Estimates, from a fitted model

Columns: ML-estimated highest optical phonon frequency [cm⁻¹]; ML-estimated Young's modulus [GPa]; ML-estimated shear modulus [GPa]; ML-estimated ΔH_f [eV/atom]; ML-estimated bulk modulus [GPa]
CsSeSiN is 1236, 27.4, 10.6, -1.08, 24
RbSe is 221, 19.3, 7.4, -1.09, 16
Na3VO4 is 860, 61, 24.0, -2.31, 47
Na2CuB2 is 969, 69, 27.9, 0.04, 46
RhAl2I9 is 375, 15.5, 6.0, -0.67, 11
Rb3Pr2Br9 (P-3m1, trigonal) is 180, 19.2, 7.4, -2.19, 15
Y2Te5O13 is 793, 81, 32.9, -1.89, 56
Cs3Co2F9 (P63/mmc, hexagonal) is 563, 25.0, 9.8, -2.63, 20
K3TaO4 is 778, 43.6, 16.7, -2.51, 41
ErOBr is 522, 67, 27.4, -3.28, 45
Ga2CoSe4 is 275, 62, 23.8, -0.65, 44
CrAl(GaO3)2 is 775, 266, 102, -2.58, 210
Lu2S2.7O0.3 is 410, 103, 39.0, -2.47, 90
Sn1.03S0.3Se0.7 is 238, 47.1, 20.1, -0.48, 35
H0.5Mn0.1Co0.9O2 is 1625, 143, 56, -1.27, 130
Na9Mg2O7 is 521, 76, 30.4, -1.85, 57
TaAu3Te4 is 197, 40.1, 15.5, -0.21, 30
CeAlIn3I6Cl9 is 424, 14.3, 5.5, -1.35, 12
Be0.12Co1.88GeO4 is 844, 168, 65, -1.68, 170
RbK2BiCl6 is 260, 19.4, 7.5, -1.73, 15
Co2NiOsO6 is 701, 167, 61, -1.27, 190
Cs2TeO2Br4 is 761, 12.2, 4.81, -1.34, 10
I41md NaAs is 253, 33.4, 13.3, -0.39, 27
Ca6Eu4Mg3Ge6O27 is 832, 145, 55, -2.93, 120